Surrogate-model predictions

| formula | method | remark | work of separation (WoS) [J m⁻²] |
|---|---|---|---|
| Fm-3m Ir2P(100) on Cmcm YSi(111) | ML-estimated r2SCAN+rVV10 | - | 4.68 |
| Ba₂PCl (10-14) (R-3m) with a tungsten carbide (10-10) (P-6m2) overlayer | ML-estimated r2SCAN+rVV10 | this method failed a lab check: work of separation | 1.54 |
| OsAl₂ (001) (I4/mmm) with a tantalum oxynitride (11-1) (P2₁/c) overlayer | ML-estimated r2SCAN+rVV10 | - | 2.21 |
| I4/mcm Hf2Si(211) on P63/mmc Zn(0001) | ML-estimated r2SCAN+rVV10 | - | 2.55 |